According to ML-r2SCAN+rVV10, Im-3m Mo(100) on P212121 BaSiO3(001) (remark: this method failed a lab check) has a work of separation of 1.00 J/m².

According to ML-r2SCAN+rVV10, the Co2FeGa(111)/DyCl3(001) interface (remark: this method failed a lab check) has a work of separation of 0.61 J/m².

According to ML-r2SCAN+rVV10, the NaF(100)/Cs2S3(110) interface (remark: this method failed a lab check) has a work of separation of 0.17 J/m².

According to ML-r2SCAN+rVV10, the Fe(110)/Mg2NF(001) interface (remark: this method failed a lab check) has a work of separation of 1.44 J/m².

According to ML-r2SCAN+rVV10, the Ni3P(110)/SrTiN2(001) interface (remark: this method failed a lab check) has a work of separation of 1.52 J/m².

At the ML-r2SCAN+rVV10 level, the ZnAl2S4(100)/Sb2Te2Se(0001) interface (remark: this method failed a lab check) shows a work of separation of 0.21 J/m².

At the ML-r2SCAN+rVV10 level, the Ge(111)/Na2PtO2(001) interface (remark: this method failed a lab check) shows a work of separation of 0.71 J/m².

At the ML-r2SCAN+rVV10 level, the PbSe(110)/LuN(100) interface (remark: this method failed a lab check) shows a work of separation of 0.65 J/m².

According to ML-r2SCAN+rVV10, P-43m Cu3TaSe4(100) on Pnma PbCl2(001) (remark: this method failed a lab check) has a work of separation of 0.62 J/m².

According to ML-r2SCAN+rVV10, the Cu(110)/CuInS2(110) interface (remark: this method failed a lab check) has a work of separation of 1.69 J/m².

According to ML-r2SCAN+rVV10, the Si(110)/Ti3SiC2(0001) interface (remark: this method failed a lab check) has a work of separation of 4.17 J/m².

At the ML-r2SCAN+rVV10 level, P63/mmc Ta2AlC(0001) on I-42d KGaTe2(110) (remark: this method failed a lab check) shows a work of separation of 1.96 J/m².

According to ML-r2SCAN+rVV10, the cubic CsPbBr3(100)/BaTe3(001) interface, lattice match 3 (remark: this method failed a lab check) has a work of separation of 0.28 J/m².

According to ML-r2SCAN+rVV10, the TaB(001)/Te(10-10) interface (remark: this method failed a lab check) has a work of separation of 2.41 J/m².

According to ML-r2SCAN+rVV10, the Mg(0001)/V(111) interface, lattice match 2 (remark: this method failed a lab check) has a work of separation of 2.52 J/m².

At the ML-r2SCAN+rVV10 level, the BaNb7O9(001)/K3AuO(110) interface (remark: this method failed a lab check) shows a work of separation of 1.15 J/m².

At the ML-r2SCAN+rVV10 level, the Zr3Ge(100)/Sr2NI(10-14) interface (remark: this method failed a lab check) shows a work of separation of 1.48 J/m².

At the ML-r2SCAN+rVV10 level, the AlTi4N3(0001)/Si2N2O(110) interface (remark: this method failed a lab check) shows a work of separation of 3.14 J/m².

According to ML-r2SCAN+rVV10, the Ba3SnO(100)/TaSi2(10-10) interface, lattice match 2 (remark: this method failed a lab check) has a work of separation of 2.09 J/m².

According to ML-r2SCAN+rVV10, I41/amd In2S3(001) on P-6m2 WC(10-10) (remark: this method failed a lab check) has a work of separation of 1.07 J/m².

At the ML-r2SCAN+rVV10 level, the Pt2B(0001)/SrCuAs(0001) interface (remark: this method failed a lab check) shows a work of separation of 1.70 J/m².

According to ML-r2SCAN+rVV10, F-43m SiC(100) on Fm-3m KF(100) (remark: this method failed a lab check) has a work of separation of 0.54 J/m².

According to ML-r2SCAN+rVV10, the RbSmO2(0001)/GaAs(111)B interface, lattice match 3 (remark: this method failed a lab check) has a work of separation of 0.81 J/m².

At the ML-r2SCAN+rVV10 level, I41md NbP(001) on P63mc InN(10-10) (remark: this method failed a lab check) shows a work of separation of 3.46 J/m².